Output of a DFT surrogate for possibly hypothetical materials (not first-principles results)

compound & space group & method & Abbe number \\
\hline
Mo2O8RbSb & No. 2 & ML-r²SCAN shifted to the HSE06 gap & 16.8 \\
BiBr6LiRb2 & No. 225 & ML-r²SCAN shifted to the HSE06 gap + spin-orbit coupling & 9.0 \\
BrLaSe & No. 8 & ML-r²SCAN+rVV10 shifted to the HSE06 gap & 12.8 \\
C10H13NOS & No. 2 & ML-r²SCAN+rVV10 shifted to the HSE06 gap & 23.0 \\
Cd22H16MgN10O6 & No. 2 & ML-r²SCAN+rVV10 shifted to the HSE06 gap & 10.5 \\
F9Ge3Sb & No. 14 & ML-r²SCAN+rVV10 shifted to the HSE06 gap & 28.4 \\
LaAgC2O6 & Cc & ML-r²SCAN shifted to the HSE06 gap & 51.8 \\
KNa2TeCl & Cmcm & ML-r²SCAN+rVV10 shifted to the HSE06 gap & 13.3 \\
Si16SeS31 & C2 & ML-r²SCAN shifted to the HSE06 gap & 19.1 \\
Mg9S13Zn3 & No. 121 & ML-r²SCAN+rVV10 with independent particles and G0W0's gap & 21.5 \\
O5Sb2Sr2 & No. 62 & ML-r²SCAN shifted to the HSE06 gap & 14.8 \\
O9Y2Zr3 & No. 62 & ML-r²SCAN shifted to the HSE06 gap & 40.4 \\
GaH8N4Na & No. 14 & ML-r²SCAN+rVV10 shifted to the HSE06 gap & 39.0 \\
InNbO6Sr2 & No. 87 & ML-r²SCAN+U shifted to the HSE06 gap & 33.1 \\
AgIN2O8 & No. 12 & ML-r²SCAN+rVV10 shifted to the HSE06 gap & 12.6 \\
C11H14Cr4O2 & No. 1 & ML-r²SCAN+rVV10 shifted to the HSE06 gap & 10.3 \\